Output of a DFT surrogate for possibly hypothetical materials (not first-principles results)

Calculations on ScGeF7 (P21) with ML-r²SCAN yield a density of 3.8 g/cm³.
Calculations on C14H8N2O2 (Cmmm) with ML-r²SCAN+rVV10 yield a distance to the next valence band of 0.03 eV.
Calculations on Pd5Sm9O5 (P4/n) with ML-r²SCAN yield an absorption of a small sphere in water (700 to 1350 nm) of 9 μm²/μm³.
With ML-r²SCAN, we obtain for PtZr6P2 (P-62m) an interband ε2 (0.75 eV) of 42.
Calculations on Ca2Ga6O11 (Pnnm) with ML-r²SCAN yield an electron density of states mass of 0.3 m_e.
Calculations on K2PbCu(NO2)6 (Fmmm) with ML-r²SCAN yield a hole density of states mass of 2.3 m_e.
Calculations on Mo2TmHo (Amm2) with ML-r²SCAN yield a volume of 22 Å³/atom.
Calculations on Y3VO8H3 (P2_1/m) with ML-r²SCAN+U yield an isochoric specific heat at 298 K of 0.58 J/(g K).